- C10H12Hf4OS (P-1, no. 2): ML-r²SCAN+rVV10 formation enthalpy -0.50 eV per atom
- Cr2TaSe6 (C2/m, no. 12): ML-r2SCAN bulk modulus K 30.7 GPa
- interface of In0.4375Ga0.5625As with In0.5625Al0.4375As0.5625Sb0.4375 on a (001) InP substrate: ML-HSE06+SOC (remark: this method failed a lab check) valence band lineup (In0.4375Ga0.5625As measured from In0.5625Al0.4375As0.5625Sb0.4375) -0.32 eV
- BaAg2Pa2S7 (I4/mmm, no. 139): ML-HSE06 predicted E_gap 1.21 eV
- Zn0.5625Cd0.4375S/In0.25Al0.75As on GaAs(001): ML-HSE06+SOC (remark: this method failed a lab check) valence band lineup (Zn0.5625Cd0.4375S measured from In0.25Al0.75As) -1.26 eV
- Li2MgZnN2 (11-20) surface (R3m, no. 160), from the bulk band edges: ML-HSE06 ionization potential (IP) 4.28 eV
- Hf(0001) deposited on TiSi(001) (FeB structure): ML-r²SCAN+rVV10 (remark: this method failed a lab check) ideal work of separation (W_sep) 3.60 J/m2
- LaPd5/CdSe(0001) interface: ML-r2SCAN interfacial energy -0.34 J/m2